Machine-learning estimates, not calculations

## scandium digermanide (010) [Cmcm]/zinc telluride (110) [F-43m]
estimated r2SCAN+rVV10 results
remark: this method failed a lab check: work of separation
work of interfacial separation: 0.97 J/m2